# Estimates from a network trained on simulations for real and hypothetical materials (not first-principles results)

According to ML-HSE06 + spin-orbit coupling, the junction between GaPSb (Sb content 12.5%) and MgSTe (Te content 12.5%) on AlAs0.9375P0.0625(001) (remark: this method failed a lab check) has a conduction band offset of MgS0.875Te0.125 with respect to GaP0.875Sb0.125 of 0.32 eV. At the ML-HSE06 + spin-orbit coupling level, In0.375Al0.625P/In0.625Ga0.375P on Ge(110) (remark: this method failed a lab check) shows a conduction band offset of In0.625Ga0.375P with respect to In0.375Al0.625P of -0.05 eV.